These calculated values have been blurred a little, so none is exact

Formula	Symmetry	Case	Method	Remark	Transition level above valence band (+3/+1) [eV]
monoclinic HfO2	P21/c	S_O-Ta_Hf pair	approximate HSE06	a level of S_O–Ta_Hf may be missing	1.77